## SrTi(PO4)2 in P212121
ML-evGW0 results
predicted band-gap energy: 6.11 eV

## C4H5NO2S2 in P212121
ML-HSE06 results
predicted band-gap energy: 4.13 eV

## Am3O4Br in Cmcm
ML-HSE06 results
predicted band-gap energy: 2.19 eV

## MgTiMnP3O12 in P1
ML-HSE06 results
predicted band-gap energy: 2.51 eV